Surrogate-model predictions

Formula; Symmetry; System; Theory; Result
m-HfO2; -; nearest-neighbour pair of one Ni atom in an interstitial position and S occupying one O site; ML-HSE06; stabilization energy of the pair in S_O(+2) + Ni_i(+2) → S_O–Ni_i(+4) -0.3 eV
monoclinic ZrO2; P21/c; extra Li atom between lattice sites paired with C at a site normally held by O at nearest-neighbour distance; estimated HSE06; energy gain upon C_O(+4) + Li_i(+1) → C_O–Li_i(+5) -0.24 eV
bixbyite In2O3; -; Be on In's site next to Cl on O's site; surrogate HSE06; binding energy in the neutral charge state 2.83 eV
4H-SiC; P63mc; first-neighbour pair formed by the Sn_Si substitutional defect and the C vacancy; estimated HSE06; charge-conserving binding energy for Sn_Si(0) + v_C(+2) → Sn_Si–v_C(+2) 1.32 eV
silicon; -; K_i-N_i complex; surrogate HSE06; fixed-charge binding energy for K_i(+1) + N_i(+1) → K_i–N_i(+2) 0.27 eV